# Values estimated by a neural network for possibly hypothetical materials (not first-principles results)

With ML-r²SCAN, we obtain for VBC9 in Pccm an ωp of 3.06 eV.
With ML-r2SCAN+rVV10 with HSE06 band edges, we obtain for an InVO4(010) [Cmcm]/HfO2(100) [P42/nmc] junction, fit 2 a VBM of InVO4 relative to HfO2 of -1.21 eV.
Calculations on Ge2Ru3Mn in P63/mmc with ML-r²SCAN yield an elastic shear modulus of 71 GPa.
Calculations on amorphous Si42In12Te46 with ML-r2SCAN+rVV10 (remark: a learned potential made the glass) yield an elastic modulus of 31.3 GPa.
Calculations on Ge12H13ClPt2OS in P-1 with ML-r2SCAN+rVV10 yield a valence-band hole effective mass of 1.52 m0.
With ML-r2SCANh, we obtain for Zr3Pt2PbO12 in P1 an electronic dielectric constant of 5.95.
With ML-r2SCAN with HSE06 band edges, we obtain for nickel incorporated on the copper sublattice in CuAu-ordered CuAlS2 (remark: further charges may be stable) an acceptor ionization energy (0/-) of 2.26 eV.
Calculations on the (211) Y2Cu2Pb surface in P4/mbm with an ML model of the study of adsorption in HSE06+D4 (starting from r2SCAN+rVV10's structures) yield an E_ads of CO (HSE06+D4) of -1.78 eV.